{"compound": "YHf2ZrN5(110) surface", "space_group": "Cmcm, orthorhombic", "method": "ML-DFT-r2SCAN", "surface energy [J m-2]": 1.79}
{"compound": "TaNiO3", "space_group": "R3c", "method": "ML-DFT-r2SCAN", "modulus of rigidity [GPa]": 75}